formula  space group  case  theory  remark  result
Pd (111) (Fm$\bar{3}$m)/Cr$_{3}$C$_{2}$ (001) (Pnma) stack  -  -  ML-r2SCAN+rVV10  this method failed a lab check  interface separation energy 4.82 J/m^2
orthorhombic Y$_{2}$BiO$_{2}$  Cmce, #64  -  ML-r2SCAN+rVV10  -  Drude plasma frequency 4.62 eV
triclinic DyCrSe$_{3}$  P$\bar{1}$, #2  -  ML-r2SCAN+rVV10  -  bulk modulus B$_{0}$ 68 GPa
V2RhPt5  Amm2  -  ML-r2SCAN  -  G 107 GPa
cubic CoGa  Pm$\bar{3}$m, #221  (221) surface plane  an ML model of the study of adsorption in HSE06 (starting from r2SCAN's structures)  -  HSE06 adsorption energy of H -0.54 eV
PoNb7Si8O32  I-42m  -  ML-r2SCAN  -  G 92 GPa
orthorhombic Sc$_{3}$RhGaAl$_{2}$Si$_{2}$  Amm2, #38  -  ML-r2SCAN  -  Drude plasma frequency 2.79 eV
rhombohedral AlBiW$_{2}$N$_{6}$  R3, #146  (02$\bar{2}$1) surface plane  ML-r2SCAN  -  surface energy σ 1.13 J/m^2
monoclinic Mg$_{2}$VO$_{5}$  C2/c, #15  (100) surface plane, from the bulk band edges  ML-r2SCAN+U  -  ionization potential (IP) 7.05 eV
triclinic KSrTaGeO$_{8}$  P$\bar{1}$, #2  magnesium substituting for germanium  ML-PBE0  further charges may be stable  (+/0) donor level above the valence band 1.60 eV
interface of β-Al$_{0.25}$In$_{0.25}$Ga$_{1.5}$O$_{3}$ with β-In$_{0.5}$Ga$_{1.5}$O$_{3}$ on β-Al$_{0.75}$In$_{0.25}$GaO$_{3}$(001)  -  -  an ML model of a dielectric-dependent hybrid+SOC  this method failed a lab check  CBO (β-In$_{0.5}$Ga$_{1.5}$O$_{3}$ − β-Al$_{0.25}$In$_{0.25}$Ga$_{1.5}$O$_{3}$) -0.35 eV
tetragonal CuMnTe$_{4}$  P$\bar{4}$m2, #115  -  ML-r2SCAN  -  Drude plasma frequency 3.30 eV
Ni (001)–VB (111) interface  -  -  ML-r2SCAN+rVV10  this method failed a lab check  work of interfacial separation per unit area 5.09 J/m^2
monoclinic CoGa$_{2}$AuO$_{6}$  C2/c, #15  -  ML-r2SCAN+U  -  electron effective mass m* 4.2 m0
Cs$_{2}$S$_{3}$ (010) (Cmc2$_{1}$)/AlP (100) (F$\bar{4}$3m) stack  -  -  ML-r2SCAN+rVV10  this method failed a lab check  interface separation energy 0.67 J/m^2
orthorhombic Mg$_{3}$Cr$_{2}$O$_{8}$  C222$_{1}$, #20  -  ML-r2SCAN+U and HSE06  -  static dielectric constant 10.6
RbTl2AlF6  R-3m  -  ML-HSE06  -  estimated energy gap 5.84 eV
K0.5Ag0.5NbO3/AgTaO3 on CaTiO3(001)  -  -  an ML model of a dielectric-dependent hybrid+SOC  this method failed a lab check  CBO (AgTaO$_{3}$ − K$_{0.5}$Ag$_{0.5}$NbO$_{3}$) 0.77 eV
Na2Cd(AsO4)F  Pnma  -  ML-r2SCAN  -  optical dielectric constant 2.71
a-Te$_{0.31}$Fe$_{0.28}$Ta$_{0.25}$Se$_{0.16}$  -  -  ML-r2SCAN with HSE06's shift  a learned potential made the glass; this method failed a lab check  estimated Tauc band gap 1.82 eV
a-Zr$_{0.51}$N$_{0.39}$Te$_{0.1}$  -  -  ML-r2SCAN  a learned potential made the glass  energy of formation ΔE$_{f}$ -1.35 eV per atom
monoclinic Fe$_{5}$O$_{4}$Te  C2, #5  -  ML-r2SCAN  -  heat of formation -0.99 eV per atom
orthorhombic perovskite neodymium indate  -  -  ML-r2SCAN, without spin-orbit coupling, over all directions  -  electron effective mass m* 0.40 m0
FePt on amorphous SiO2  -  -  ML-r2SCAN  a learned potential made the glass; this method failed a lab check  WF_eff 4.73 eV
ScAs/CdS (0001) stack  -  -  ML-r2SCAN  -  interface energy per unit area -0.68 J/m^2
LaTa3Nb3MoS14  P-6  (0001) surface  ML-r2SCAN+rVV10  -  surface energy σ 0.75 J/m^2
monoclinic (H$_{3}$O)$_{4}$HfWF$_{12}$  C2/m, #12  -  ML-r2SCAN+rVV10  -  effective mass of a hole (m*$_{h}$) 29.9 m0
orthorhombic Li$_{20}$Mg$_{3}$Te$_{12}$S  Cmcm, #63  -  ML-r2SCAN+rVV10  -  mean κ$_{lat}$ at 300 K with no phonon–isotope scattering (r2SCAN phonon BTE) 1.76 W/m-K
triclinic Ra$_{2}$LuNpO$_{6}$  P1, #1  -  ML-r2SCAN  -  heat of formation -3.36 eV per atom
orthorhombic Y$_{2}$Pt$_{3}$Ge$_{5}$  Cmc2$_{1}$, #36  Pt$_{i}$ migration, path: the easiest  ML-r2SCAN on a learned potential's paths  -  migration barrier E$_{m}$ 0.85 eV
tetragonal Cu$_{2}$MnAlTe$_{4}$  I$\bar{4}$, #82  neutral vacancy on the copper sublattice, in the copper-rich limit  ML-r2SCAN  -  formation energy E$_{f}$ 0.62 eV
AuBr (001) (P4$_{2}$/ncm)/Zn$_{2}$PN$_{3}$ (100) (Cmc2$_{1}$) stack  -  -  ML-r2SCAN+rVV10  this method failed a lab check  interface separation energy 0.33 J/m^2